cubic Hf<sub>6</sub>Ga<sub>5</sub>Co<sub>3</sub>Ni<sub>3</sub>Sn<sub>3</sub> [F-43m, No. 216] / ML-r²SCAN / largest spin moment within a sphere: 0.63 μB
tetragonal BaSr<sub>2</sub>CaRh [P4/mmm, No. 123] / ML-r²SCAN / Debye temperature: 176 K
triclinic Cs<sub>2</sub>MnAlPH<sub>4</sub> [P-1, No. 2] / ML-r²SCAN / hole mass (along c): 4.0 m_e
Ce2MgGe2 [P4/mbm] / ML-r²SCAN / size of the spin polarisation at Fermi level: 36.4 %